Surrogate-model predictions

P63/mmc TiSe(10-10) on Pnma YCuS2(101) by ML-r2SCAN+rVV10 (remark: this method failed a lab check: work of separation) → work of separation 0.49 J/m²